Surrogate-model predictions

## Ni3Sn4(100) [C2/m]/CoGa(110) [Pm-3m] stack
estimated r2SCAN+rVV10 results
ideal work of separation: 2.68 J/m²

## TbMg(110) [Pm-3m]/MgB2(10-11) [P6/mmm] stack
estimated r2SCAN+rVV10 results
ideal work of separation: 2.24 J/m²